These calculated values have been blurred a little, so none is exact

## monoclinic HfO2 (space group #14), complex of O-site N and O-site F
approximate DFT-HSE06 results
(3+/0) charge transition level above the VBM: 1.13 eV

## zinc-blende AlAs (space group F-43m), Si on Al's site next to a vacancy of As
approximate DFT-HSE06 results
remark: Si_Al–v_As can rearrange into a lower defect
(0/−) charge transition level above the VBM: 1.37 eV

## zinc blende AsGa, complex of a H interstitial and an As-on-Ga antisite
approximate DFT-HSE06 results
(+/−) charge transition level above the VBM: 1.33 eV

## 4H-CSi (space group #186), complex of a C-on-Si antisite and a C-on-Si antisite
approximate DFT-HSE06 results
binding energy for (C_Si-C_Si)[0] formed from C_Si[0] + C_Si[0] (energy released on pairing): 0.19 eV